Estimated by a model fitted to DFT

Calculations on $\mathrm{As_{O}}$-$\mathrm{As_{Si}}$ in HfSiO$_{4}$ in I4$_{1}$/amd, #141 with ML-HSE06 (remark: shallow levels aren't counted) yield an ε(+/2+) − E$_{v}$ of 2.17 eV.
Calculations on O on N's site next to Ta on B's site in h-BN in P63/mmc with ML-HSE06 (remark: shallow levels aren't counted) yield an ε(2-/-) − E$_{v}$ of 5.55 eV.
With estimated r2SCAN, we obtain for Mo migration by the interstitial mechanism in C in Fd-3m (diamond-cubic, charge +1) a migration barrier of 2.9 eV.
Calculations on $\mathrm{Pd_{C}}$-$\mathrm{C_{i}}$ in 4H-SiC in P6$_{3}$mc, #186 with surrogate HSE06 yield a complex binding energy for ($\mathrm{Pd_{C}}$–$\mathrm{C_{i}}$)[2-] from $\mathrm{Pd_{C}}$[-] + $\mathrm{C_{i}}$[-] (positive if bound) of 1.92 eV.
Calculations on interstitial sulfur ($\mathrm{S_{i}}$) diffusion in Y$_{2}$O$_{3}$ in Ia-3, #206 (bixbyite, net charge 0) with surrogate r2SCAN yield a migration barrier of 1.18 eV.
With estimated HSE06, we obtain for $\mathrm{La_{Ga}}$-$\mathrm{Sc_{Ga}}$ in GaN a complex binding energy for neutral defects (positive if bound) of 0.03 eV.
Calculations on $\mathrm{Re_{Mo}}$-$\mathrm{W_{Mo}}$ in 2H-MoS$_{2}$ in P6$_{3}$/mmc, #194 with ML-estimated HSE06 yield a complex binding energy for ($\mathrm{Re_{Mo}}$–$\mathrm{W_{Mo}}$)[0] from $\mathrm{Re_{Mo}}$[0] + $\mathrm{W_{Mo}}$[0] (positive if bound) of -0.17 eV.
With ML-HSE06, we obtain for interstitial indium ($\mathrm{In_{i}}$) diffusion in HfO$_{2}$ in Pca2$_{1}$, #29 (polar orthorhombic, triply positive) a migration barrier of 2.23 eV.
Calculations on $\mathrm{Hf_{Ga}}$-$\mathrm{Si_{Ga}}$ in InGaZnO$_{4}$ in P2/m, #10 (compositionally ordered alloy) with ML-HSE06 yield a complex binding energy for neutral defects (positive if bound) of -0.13 eV.
Calculations on interstitial boron ($\mathrm{B_{i}}$) diffusion in AlN (singly positive) with estimated HSE06 yield a migration barrier of 1.34 eV.
With ML-HSE06, we obtain for $\mathrm{Ba_{La}}$-$\mathrm{V_{La}}$ in hexagonal La$_{2}$O$_{3}$ (remark: shallow levels aren't counted) an ε(2-/-) − E$_{v}$ of 1.26 eV.
With ML-estimated HSE06, we obtain for $\mathrm{As_{Si}}$-$\mathrm{Ge_{Si}}$ in beta-Si$_{3}$N$_{4}$ a complex binding energy for Fermi energy at mid-gap (positive if bound) of 0 eV.
Calculations on N on Si's site next to interstitial Cr in diamond cubic Si in Fd-3m with ML-HSE06 (remark: shallow levels aren't counted) yield an ε(0/+) − E$_{v}$ of 0.23 eV.
With ML-estimated HSE06, we obtain for $\mathrm{Y_{Si}}$-$\mathrm{F_{i}}$ in α-quartz SiO$_{2}$ in P3$_{2}$21, #154 (remark: shallow levels aren't counted) an ε(+/2+) − E$_{v}$ of 0.07 eV.
Calculations on As on In's site next to Ni on In's site in zinc-blende InP in F-43m with estimated HSE06 yield a complex binding energy for ($\mathrm{As_{In}}$–$\mathrm{Ni_{In}}$)[0] from $\mathrm{As_{In}}$[+] + $\mathrm{Ni_{In}}$[-] (positive if bound) of 0.34 eV.
Calculations on $\mathrm{Si_{O}}$-$\mathrm{Cl_{i}}$ in alpha-Al$_{2}$O$_{3}$ in R-3c, #167 with ML-HSE06 (remark: shallow levels aren't counted) yield an ε(3-/-) − E$_{v}$ of 5.69 eV.